- ZnAl3SiAs5 (R3m): ML-TASK predicted Eg 0.6 eV
- Cu9V6C14 (C2/m): ML-r2SCAN bulk modulus K 210 GPa
- Zn₂₂Li₂N₇F₂₅ (Pmm2, no. 25): ML-r2SCAN+rVV10 modulus of rigidity 27 GPa
- AgTc₃Y₂ (P6₃/mmc, no. 194), (0001) surface: ML-RPBE DFT-RPBE H₂O adsorption energy -0.6 eV